Approximate values: calculated results with some random noise added.

For P6/mmm TaB2(10-11) on I41/amd GdVO4(110) (remark: this method failed a lab check: a barrier's change between two metals on one substrate; 4f levels left out), the ΦBn expected from approximate r²SCAN+rVV10 with HSE06 band edges is 0.15 eV.
According to approximate r²SCAN+rVV10 with HSE06 band edges, the valence band offset ΔEv (positive if lower in Bi2Al4O9) for P42/mnm SnO2(100) on Pbam Bi2Al4O9(010) equals -0.6 eV.
Approximate HSE (+1/0) defect level below the bottom of the conduction band for a pair made of a Sb-on-Sn substitution and a Ga-on-Sn substitution in rutile stannic oxide: about 2.29 eV.
If you need the metastable (+3/+2) defect level below the bottom of the conduction band for C on O's site next to Ta on Hf's site in HfZrO4 (Pc, an ordered alloy), approximate HSE gives about 2.5 eV.
When W_i diffusion in β-gallia (6+ charge state) (remark: r2SCAN's barrier changed by +0.30 eV from the smaller supercell to the larger, so it may not be converged in the cell's size; The r2SCAN search in 90 sites also met a path whose top is at only about 1.7 eV) is treated with approximate r²SCAN, the activation barrier for migration along the (2 0 -1) plane (upper bound) is about 3.3 eV.
The approximate r²SCAN functional places the free energy of grain boundary segregation for the Cu host with As solute at T = 800 K at -0.6 eV.
The ΦBn shift obtained with approximate r²SCAN (VASP, relaxed, k points: 4) for Se for Si in the film (site 10, with 7 Ti and 2 Si as neighbours) at a contact of amorphous Ti0.50Si0.50 on Si, sample 21 is 0.0 eV.
